Surrogate-model predictions

Task: estimate the estimated r2SCAN+rVV10 result for R-3m HgIn(01-12) on P-6m2 WC(11-20).
Answer: W_sep 2.31 J m⁻²